Q: What does ML-r2SCAN shifted to the HSE06 gap give for monoclinic Ir6Ba7Se19 (space group C2/m)?
A: The ideal solar cell efficiency for a 0.5 μm thick absorber with direct absorption only is 25.7 %.

Task: estimate the ML-r2SCAN+U shifted to the HSE06 gap result for rhombohedral WLaO4 (space group R-3m).
Answer: ideal solar cell efficiency for a 0.5 μm thick absorber with direct absorption only 15.1 %

Q: What does ML-r2SCAN shifted to the HSE06 gap give for Ca4Zr3O10 (space group Pbca)?
A: The ideal solar cell efficiency for a 0.5 μm thick absorber with direct absorption only is 0.1 %.

Task: estimate the ML-r2SCAN+rVV10 shifted to the HSE06 gap result for Na2CeMgTe4 (space group P2/m).
Answer: ideal solar cell efficiency for a 0.5 μm thick absorber with direct absorption only 25.5 %